# Approximate values from a learned model for materials that may not exist

ML-r2SCAN with HSE06 band edges run on RuTiO₄ (P-1, No. 2), F dopant on an O site, at the chemical potential limit most favorable to the defect (remark: further charges may be stable) finished: formation energy with Fermi level at valence band top (charge +1) = -0.9 eV
ML-r2SCAN+rVV10 with HSE06 band edges run on InSb (F-43m), Nb on In's site, in the growth that favours it most (remark: further charges may be stable) finished: formation energy with Fermi level at valence band top (charge +1) = 2.3 eV
ML-r2SCAN with HSE06 band edges run on Mg₈B₅N₁₀I (Imma, No. 74), Si dopant on a B site, at the chemical potential limit most favorable to the defect (remark: further charges may be stable) finished: formation energy with Fermi level at valence band top (charge +1) = 0.8 eV
ML-r2SCAN with HSE06 band edges run on BaZnAsF (P4/nmm, No. 129), H interstitial, at the chemical potential limit most favorable to the defect (remark: further charges may be stable) finished: formation energy with Fermi level at valence band top (charge +1) = 0.9 eV
ML-r2SCAN with HSE06 band edges run on Ba2SrMoO6 (R-3), interstitial H, in the growth that favours it most (remark: further charges may be stable) finished: formation energy with Fermi level at valence band top (charge +1) = -2.1 eV
ML-r2SCAN with HSE06 band edges run on GaSc₇O₁₂ (R-3, No. 148), Sc-site vacancy, at the chemical potential limit most favorable to the defect (remark: further charges may be stable) finished: formation energy with Fermi level at valence band top (charge +1) = 4.7 eV
ML-r2SCAN with HSE06 band edges run on Ag₂ZnGeSe₄ (I-4, No. 82), Ag-site vacancy, at the chemical potential limit most favorable to the defect (remark: further charges may be stable) finished: formation energy with Fermi level at valence band top (charge +1) = 1.3 eV
ML-r2SCAN with HSE06 band edges run on Tb₃CuSnS₇ (P6₃, No. 173), H interstitial, at the chemical potential limit most favorable to the defect (remark: further charges may be stable) finished: formation energy with Fermi level at valence band top (charge +1) = 0.3 eV
ML-r2SCAN with HSE06 band edges run on Cd₃In₂Si₃O₁₂ (Ia-3d, No. 230), N dopant on an O site, at the chemical potential limit most favorable to the defect (remark: further charges may be stable) finished: formation energy with Fermi level at valence band top (charge +1) = 1.4 eV
ML-r2SCAN with HSE06 band edges run on SrHfN₂ (P4/nmm, No. 129), P dopant on a N site, at the chemical potential limit most favorable to the defect (remark: further charges may be stable) finished: formation energy with Fermi level at valence band top (charge +1) = 1.5 eV
ML-r2SCAN+rVV10 with HSE06 band edges run on WS2 (R3m), Cl on S's site, in the growth that favours it most (remark: further charges may be stable) finished: formation energy with Fermi level at valence band top (charge +1) = 0.7 eV
ML-r2SCAN+rVV10 with HSE06 band edges run on Al₁₀Si₅Se₃S₂ (I-42m, No. 121), Se-site vacancy, at the chemical potential limit most favorable to the defect (remark: further charges may be stable) finished: formation energy with Fermi level at valence band top (charge +1) = 1.9 eV